Properties predicted by machine learning for known or invented materials (not calculations)

| crystal | symmetry | theory | remark | result |
|---|---|---|---|---|
| interface of GaAs with GaAs$_{1-x}$P$_x$ (x = 0.25), coherently strained to (110)-oriented GaAs | - | ML-HSE06 + SOC | this method failed a lab check | VBM of the first layer relative to the second layer 0.08 eV |
| Mg(0001)–In$_2$O$_3$(110) (bixbyite type) interface | - | ML-r²SCAN+rVV10 with HSE06 band edges | - | Φ$_{Bn}$ -0.57 eV |
| film of Bi$_3$Co on a-HfSiO$_4$, with 4.5 O/nm² at the interface | - | ML-r²SCAN | a learned potential made the glass; this method failed a lab check | Φ$_m$,eff 4.92 eV |
| Sr$_2$Ge$_2$HfTe$_5$ | P$\bar{1}$ | ML-r²SCAN | - | CBM effective mass 0.42 m_0 |